Machine-learning estimates, not calculations

ML-estimated HSE06 predicts that the Ag–Al complex (AgHf–AlHf) in monoclinic HfO$_{2}$ [#14] has a binding energy (positive if they attract) (Fermi level at the conduction band's bottom) of -0.08 eV.